* Al4CuB3Rh6W3 [P4/mmm, No. 123]: ML-r²SCAN predicted band gap 0.00 eV
* Y6Os6AuIn16 [P-3m1, No. 164]: ML-r²SCAN predicted band gap 0.00 eV